Estimates, from a fitted model

For each compound: ML-estimated lattice parameter c [Angstrom]; ML-estimated room-temperature thermal conductivity [W/(m K)]; ML-estimated Debye temperature [kelvin]; ML-estimated T_m [K]
ThCr2Si2-type Co₂SmSi₂ 9.89 33 452 1955
KPbTeO₃F (P6̄m2) 7.61 0.8 202 945
CuFe₀.₅₆Ga₀.₄₄O₂ (R3̄m) 19.53 4.4 435 1574
CuSb₂Pd (P3̄m1) 5.84 32 235 942
BSb₅O₁₂ (R3̄m) 13.36 3.2 367 1310
Au₁₀GaB₈Co₁₈ (P4/mbm) 5.03 16 309 1315
FeH₉C₃N₆ (R3̄) 8.21 2.7 336 446
PAs₁₂ (R3̄m) 14.44 5.9 269 827
SrCa₃SiN₄ (I4₁/a) 9.66 2.4 461 1756
TbYSb (I4/mmm) 11.99 9 252 2184
strontium tetrahydroborate (Sr(BH₄)₂) (P4₂nm) 6.64 3.1 376 729
LaInAg (P-62m) 4.179 7.5 203 1252
K2MgAs2O8 (P4bm) 7.78 1.8 345 1162
KCaAsO₄ (P31c) 9.29 2.4 392 1490
BaSb2Pd2 (P4/nmm) 10.95 23 219 1488
Bi2Se0.931O0.049S0.74Te1.22 (R-3m) 34.23 0.57 165 907
Eu₅Ge₃ (I4/mcm) 8.96 1.3 199 1507
ErGa₂Ge₂ (P3̄m1) 6.84 25 272 1032
Al0.6Rh1.4B (I4/mcm) 4.996 31 471 1774
H₂Pt₃Cl₂N₂ (P4₁2₁2) 7.22 7.3 204 797
NdSe₁₆O₄₄ (R3̄) 12.74 1.9 239 546
KYSi₄O₁₀ (P4₂/nbc) 11.39 2.2 517 1677
Fe₂PdC (P6₃/mmc) 7.05 14 342 1387
HgS₀.₇Te₀.₃ (P3₂21) 10.04 0.54 136 916
NaRu₄O₈ (I4/m) 5.93 5.4 454 1513
Sc₂FeOs₅B₂ (P4/mbm) 2.676 13 382 2178
Rb₃Mg(OH)₆Cl₂ (R3̄m) 10.11 1.1 263 714
GdMgPO (P4/nmm) 13.14 3.9 402 2124
Rb₀.₉₂Na₀.₀₈FeSe₂O₇ (R3̄m) 21.92 2.1 289 964
Al2Ag2Bi2Se3Cl8 (P-62c) 14.84 0.39 162 678
La₃NiAlO₇ (P6₃) 7.56 2.2 423 2215
Ni5HgO (P4/mmm) 7.03 26 315 1295